Estimates, from a fitted model

Columns: ML-estimated enthalpy of formation [eV/atom]; ML-estimated maximum zone-centre phonon frequency [cm⁻¹]; ML-estimated mean atomic volume [Å³ per atom]; ML-estimated bulk modulus [GPa]; ML-estimated thermal conductivity [W/(m K)]
V-Pt-Au compound V₃Pt₀.₄Au₀.₆ is -0.22 307 14.4 206 7.4
Mg2ZrO4 is -3.4 726 11.1 145 5.3
Si₀.₉₅Ge₀.₀₅O₂ (No. 136) is -3.0 971 7.9 307 48.4
Cl7ErHg2 (P21/c) is -1.5 341 28 17.5 0.473
Fe3Ru2Cl4O4 is -1.2 663 16.7 37.9 4.69
gold selenide (AuSe₂) is -0.05 223 23 36.8 2.50
Ag₇PO₆ is -0.79 845 14.5 80 1.04
Gd-Hf-Al compound GdHfAl₄ is -0.52 365 19.0 99 19.5
Ca₇H₁₂Cl₂ is -1.0 1263 13.4 46.5 3.38
Si4Re13 is -0.16 350 13.9 331 13.0
Mn-Pr compound Mn₂Pr is -0.04 242 19.4 61 3.48
calcium bismuth iodide (Ca₃Bi₁₈I₇) is -0.48 148 37 26.3 0.65
Sn₂SbS₂Br₃ is -0.59 297 29 21.5 0.68
MgAg2SnSe4 is -0.56 287 27 44.1 0.67
thallium aluminum molybdenum oxide (TlAlMo₂O₈) is -2.2 1005 16.4 39.3 2.06
gadolinium antimonide (GdSb₃) (No. 221) is -0.66 154 27 55 13.8